Estimated by a model fitted to DFT

We ran estimated r²SCAN+rVV10 on YH2 (110) on top of Cu (100) and found that its interfacial work of separation is 1.95 J m⁻².